Surrogate-model predictions

I4/mcm Hf2Si(211) on I4/mcm TiSb2(101); ML-r2SCAN+rVV10; work of separation W_sep 2.79 J/m2
R32 Ni3Se2(10-11) on top of P4/mmm CuAu(001); ML-r2SCAN+rVV10; work of separation W_sep 2.21 J/m2
Pm-3m NbRh3(100) on top of F-43m CdTe(110); ML-r2SCAN+rVV10 (remark: this method failed a lab check: work of separation); work of separation W_sep 2.15 J/m2
Fd-3m YRh2(110) on R-3m B6As(10-11); ML-r2SCAN+rVV10 (remark: this method failed a lab check: work of separation); work of separation W_sep 3.97 J/m2
P-6m2 WC(10-10) on top of Fm-3m Pd(100); ML-r2SCAN+rVV10; work of separation W_sep 4.29 J/m2
I4/mmm Bi2O2Se(103) on R-3m RbLaS2(10-11); ML-r2SCAN+rVV10; work of separation W_sep 0.86 J/m2
Fm-3m Pt(111) on Pm-3m MgPd(100); ML-r2SCAN+rVV10; work of separation W_sep 3.74 J/m2
P4mm PbTiO3(100) on top of P213 FeSi(100); ML-r2SCAN+rVV10; work of separation W_sep 1.8 J/m2
Fd-3m LuRh2(110) on Fd-3m NdMg2(110); ML-r2SCAN+rVV10; work of separation W_sep 3.28 J/m2
P63/mmc Zn(0001) on I4/mmm MoSi2(110); ML-r2SCAN+rVV10; work of separation W_sep 2.25 J/m2
Pmmn CuTe(001) on top of P63mc ZnO(10-10); ML-r2SCAN+rVV10 (remark: this method failed a lab check: work of separation); work of separation W_sep 0.42 J/m2
Fm-3m K2Pt(111) on top of P-6m2 InSe(0001); ML-r2SCAN+rVV10; work of separation W_sep 0.3 J/m2
Co(0001) on Mo2N(001) (anti-anatase structure); ML-r2SCAN+rVV10 (remark: this method has passed no lab check, and failed one on pairs that react); work of separation W_sep 3.66 J/m2
Pm-3m YPd3(100) on top of Pnma SrCaGe(001); ML-r2SCAN+rVV10 (remark: this method failed a lab check: work of separation); work of separation W_sep 2.33 J/m2
Immm Ti3B4(001) on top of I4/mmm Hf3Te2(001); ML-r2SCAN+rVV10; work of separation W_sep 1.38 J/m2
R-3m RbLaO2(10-14) on top of P-3m1 AgScSe2(10-14); ML-r2SCAN+rVV10; work of separation W_sep 1.04 J/m2
P63/mmc Re(10-10) on top of Fddd Sc2Te3(001); ML-r2SCAN+rVV10 (remark: this method failed a lab check: work of separation); work of separation W_sep 1.49 J/m2
P63/mmc ZrNi3(10-10) on top of P-421c Pd4Se(100); ML-r2SCAN+rVV10; work of separation W_sep 4.06 J/m2
Cmcm BaPd(010) on top of Pnma SnS(100); ML-r2SCAN+rVV10 (remark: this method failed a lab check: work of separation); work of separation W_sep 0.71 J/m2
Li(110) in contact with rhombohedral MoB2-type MoB2(10−14); ML-r2SCAN+rVV10 (remark: this method has passed no lab check, and failed one on pairs that react); work of separation W_sep 2.47 J/m2
R-3 La4Ti3O12(10-14) on Pnma CaZrO3(010); ML-r2SCAN+rVV10; work of separation W_sep 1.62 J/m2
Fm-3m SnF3(110) on top of P63/mmc WSe2(0001); ML-r2SCAN+rVV10; work of separation W_sep 0.17 J/m2
Pnnm NiSb2(110) on top of I4/mmm La2O2Te(102); ML-r2SCAN+rVV10 (remark: this method failed a lab check: work of separation); work of separation W_sep 0.65 J/m2
Fm-3m Li2Te(111) on top of R-3m Ba3Nb2O8(01-12); ML-r2SCAN+rVV10; work of separation W_sep 0.7 J/m2
P4/mmm NbRu(101) on top of P63/mmc Mg(10-10); ML-r2SCAN+rVV10; work of separation W_sep 2.73 J/m2
P42/n Nb3Si(110) on top of Pm-3m VTc(110); ML-r2SCAN+rVV10; work of separation W_sep 5.16 J/m2
Fm-3m Au(110) on I4/mmm HfH2(101); ML-r2SCAN+rVV10; work of separation W_sep 2.62 J/m2
Pm-3m YbIn(110) on top of Fd-3m Si(100); ML-r2SCAN+rVV10 (remark: this method failed a lab check: work of separation); work of separation W_sep 2.07 J/m2
I4/mmm BaO2(001) on top of Imma NiFe2O4(100) [spinel (110)]; ML-r2SCAN+rVV10; work of separation W_sep 0.74 J/m2
P213 PtAl(100) on Pnma BaBr2(100); ML-r2SCAN+rVV10 (remark: this method failed a lab check: work of separation); work of separation W_sep 0.56 J/m2
La(001) on BeAl2O4(101) (olivine structure); ML-r2SCAN+rVV10 (remark: this method failed a lab check: a work of adhesion's change between two substrates); work of separation W_sep 1.78 J/m2
P63/mmc Co(0001) on R-3m NaN3(01-12); ML-r2SCAN+rVV10 (remark: this method failed a lab check: work of separation); work of separation W_sep 0.55 J/m2